Machine-learning estimates, not calculations

BaSb₂O₆ (101̄2) grown on AlGaN₂ (100) [wurtzite (11-20)]
functional: estimated r²SCAN+rVV10
ideal work of separation (W_sep): 2.08 J/m^2

LuMg (100) grown on Al₂Ge₂O₇ (100)
functional: estimated r²SCAN+rVV10
remark: this method failed a lab check: work of separation
ideal work of separation (W_sep): 4.1 J/m^2

C2/m Zn2V2O7(110) on I41/amd TiO2(101)
functional: estimated r²SCAN+rVV10
ideal work of separation (W_sep): 0.97 J/m^2

ZrSe₃ (001) grown on hexagonal GaN (112̄0)
functional: estimated r²SCAN+rVV10
ideal work of separation (W_sep): 0.4 J/m^2